A fitted model's guesses for real and hypothetical materials.

Calculations on HfMgN₅PZn₂ in Cmc2₁, #36 with ML-r2SCAN+rVV10 yield a predicted E_g of 2.33 eV.
With ML-r2SCAN with HSE06 band edges, we obtain for the interface between ZrRu and diamond (111) (remark: this method failed a lab check) an electron injection barrier of 4.17 eV.
Calculations on Be₂Cs₄HgS₇ in C2/c, #15 with ML-hybrid DFT (HSE06) yield a predicted E_g of 2.97 eV.
With ML-DFT (r2SCAN), we obtain for a dilute Hf solute in Al in P63/mmc a solution energy referenced to the solute's elemental chemical potential of -1.00 eV.